Estimated by a model fitted to DFT

## Pnma NiSi(001) on R-3m Y2C(0001)
ML-predicted r²SCAN+rVV10 results
work of separation W_sep: 2.92 J/m2

## R-3c Ga2O3(10-11) on P41212 TeO2(100)
ML-predicted r²SCAN+rVV10 results
work of separation W_sep: 0.74 J/m2

## Fe(110) (Im-3m)/TaAs2(10-1) (C2/m) stack
ML-predicted r²SCAN+rVV10 results
work of separation W_sep: 2.71 J/m2

## ZrW2(100) (Fd-3m)/NaInS2(10-14) (R-3m) stack
ML-predicted r²SCAN+rVV10 results
remark: this method failed a lab check: work of separation
work of separation W_sep: 2.57 J/m2

## Sc5Ge3(10-11) (P63/mcm)/SrHfO3(001) (Pnma) stack
ML-predicted r²SCAN+rVV10 results
remark: this method failed a lab check: work of separation
work of separation W_sep: 1.78 J/m2

## Si(111) (Fd-3m)/InSe(0001) (R3m) stack
ML-predicted r²SCAN+rVV10 results
work of separation W_sep: 0.96 J/m2

## Cu2SnTe3(010) (Imm2)/LaZn(110) (Pm-3m) stack
ML-predicted r²SCAN+rVV10 results
work of separation W_sep: 1.48 J/m2

## P63/mmc NiSb(10-11) on Pnma YCuS2(100)
ML-predicted r²SCAN+rVV10 results
remark: this method failed a lab check: work of separation
work of separation W_sep: 1.21 J/m2

## ScPt(110) (Pm-3m)/ScRh3(110) (Pm-3m) stack
ML-predicted r²SCAN+rVV10 results
work of separation W_sep: 3.76 J/m2

## P42/mnm IrO2(100) on P213 FeSi(110)
ML-predicted r²SCAN+rVV10 results
remark: this method failed a lab check: work of separation
work of separation W_sep: 4.13 J/m2

## CaTiO3(001) (Pnma)/Bi2O2Se(103) (I4/mmm) stack
ML-predicted r²SCAN+rVV10 results
work of separation W_sep: 0.96 J/m2

## Cu2ZnGeTe4(001) (I-4)/NaErS2(10-14) (R-3m) stack
ML-predicted r²SCAN+rVV10 results
work of separation W_sep: 0.54 J/m2

## Pm-3m ScPt3(111) on Pnna SnWO4(010)
ML-predicted r²SCAN+rVV10 results
remark: this method failed a lab check: work of separation
work of separation W_sep: 1.64 J/m2

## Fm-3m LaH2(111) on R-3m RbDyO2(10-11)
ML-predicted r²SCAN+rVV10 results
remark: this method failed a lab check: work of separation
work of separation W_sep: 0.83 J/m2

## I41/a BaMoO4(112) on Fd-3m Si(100)
ML-predicted r²SCAN+rVV10 results
work of separation W_sep: 1 J/m2

## YH2(111) (Fm-3m)/PdGe(111) (Pnma) stack
ML-predicted r²SCAN+rVV10 results
work of separation W_sep: 2.04 J/m2

## Fd-3m ScNi2(110) on P42/mnm Ti2N(110)
ML-predicted r²SCAN+rVV10 results
work of separation W_sep: 4.81 J/m2

## P63/mmc AuSn(10-10) on Pm-3m LaPd3(100)
ML-predicted r²SCAN+rVV10 results
work of separation W_sep: 2.6 J/m2

## Co2FeAl(111) (Fm-3m)/HfB2(11-20) (P6/mmm) stack
ML-predicted r²SCAN+rVV10 results
work of separation W_sep: 4.4 J/m2

## WC(10-11) (P-6m2)/PtIn2(110) (Fm-3m) stack
ML-predicted r²SCAN+rVV10 results
work of separation W_sep: 2.67 J/m2

## Sc(0001) bonded to ZnAl2O4(001)
ML-predicted r²SCAN+rVV10 results
remark: this method failed a lab check: a work of adhesion's change between two substrates
work of separation W_sep: 1.89 J/m2

## Rh(001) bonded to Ta-terminated Ta2N(0001)
ML-predicted r²SCAN+rVV10 results
remark: this method has passed no lab check, and failed one on pairs that react
work of separation W_sep: 7.03 J/m2

## TaSe3(001) (P21/m)/MoO2(100) (P42/mnm) stack
ML-predicted r²SCAN+rVV10 results
work of separation W_sep: 0.32 J/m2

## LaCd(110) (Pm-3m)/VIr3(100) (Pm-3m) stack
ML-predicted r²SCAN+rVV10 results
work of separation W_sep: 3.75 J/m2

## ZnSnP2(100) (I-42d)/K2MgH4(001) (I4/mmm) stack
ML-predicted r²SCAN+rVV10 results
work of separation W_sep: 0.31 J/m2

## AlB2(0001) (P6/mmm)/BeO(0001)B (P63mc) stack
ML-predicted r²SCAN+rVV10 results
remark: this method failed a lab check: work of separation
work of separation W_sep: 1.32 J/m2

## TiAl(110) (P4/mmm)/AgInTe2(001) (I-42d) stack
ML-predicted r²SCAN+rVV10 results
remark: this method failed a lab check: work of separation
work of separation W_sep: 1.81 J/m2

## Cu(111) (Fm-3m)/Co2Si(101) (Pnma) stack
ML-predicted r²SCAN+rVV10 results
work of separation W_sep: 3.75 J/m2

## Ta2C(01-11) (P-3m1)/Ba4As2O(101) (I4/mmm) stack
ML-predicted r²SCAN+rVV10 results
remark: this method failed a lab check: work of separation
work of separation W_sep: 1.14 J/m2

## F-43m BAs(100) on Fm-3m KBr(100)
ML-predicted r²SCAN+rVV10 results
work of separation W_sep: 0.35 J/m2

## V5Si3(100) (I4/mcm)/NbP(001) (I41md) stack
ML-predicted r²SCAN+rVV10 results
work of separation W_sep: 5.78 J/m2

## Cu3TaTe4(100) (P-43m)/SrHCl(001) (P4/nmm) stack
ML-predicted r²SCAN+rVV10 results
work of separation W_sep: 0.46 J/m2